# Estimates from a network trained on simulations for real and hypothetical materials (not simulated directly)

formula	space group	system	functional	remark	result
fcc Pd(100)/zircon-type HfSiO4(101)	-	-	ML-r²SCAN+rVV10 with HSE06 band edges	this method failed a lab check	n-SBH 4.41 eV
non-crystalline Nb0.77Hf0.23O2.385	-	-	ML-r²SCAN+rVV10	a learned potential made the glass	formation energy per atom (E_form) -3.03 eV/atom
Rh3Sn2H	P-62m, No. 189	(10-10) slab	ML-r2SCAN meta-GGA	-	surface energy γ 1.39 J m-2
amorphous Hf0.8Er0.2O1.9 on GaN	-	-	ML-r²SCAN with hybrid band edges	a learned potential made the glass; this method failed a lab check; 4f levels left out	conduction band offset Ec(Hf0.8Er0.2O1.9) − Ec(GaN) 1.83 eV
Sn2TeSe	P21	-	ML-DD-RSH-CAM with spin-orbit coupling	-	predicted band gap Eg 0.71 eV
ordered Mg0.25Cd0.75Se	P-43m, No. 215	Cd_i defect	ML-HSE06 hybrid DFT	further charges may be stable	charge-state transition level (1+/0) referenced to the VBM 2.03 eV
C14H20CoCuN4O12	P-1, No. 2	-	ML-r²SCAN+rVV10	-	effective mass of holes 15.7 mₑ
YAl4Zn	F-43m, No. 216	Al_Zn + Zn_Al antisite pair, charge: 0	ML-r2SCAN meta-GGA	-	ΔE for site exchange of a nearby atom pair 0.17 eV
MgZr2C2	P4/nmm, No. 129	V_Mg⁰ defect, magnesium chemical potential at its upper limit	ML-r2SCAN meta-GGA	-	formation enthalpy 1.41 eV
zincblende MgTe	-	Te_Mg + Mg_Te antisite pair, charge: 0	ML-r2SCAN meta-GGA	-	ΔE for site exchange of a nearby atom pair 5.83 eV
amorphous Al2Zn2O5 on InGaAs2	-	-	ML-r²SCAN with hybrid band edges	a learned potential made the glass; this method failed a lab check	conduction band offset Ec(Al2Zn2O5) − Ec(InGaAs2) 1.63 eV
non-crystalline Al0.82B0.18O1.5	-	-	ML-r²SCAN with HSE06's shift	a learned potential made the glass; this method failed a lab check	predicted optical gap E_opt from Tauc extrapolation 5.90 eV